# A fitted model's guesses for materials that may not exist (not simulated directly)

ML-r2SCAN+rVV10 with HSE06 band edges gives Be(0001) on Li2SiO3(100) (lithium metasilicate structure) an n-type Schottky barrier of 4.7 eV.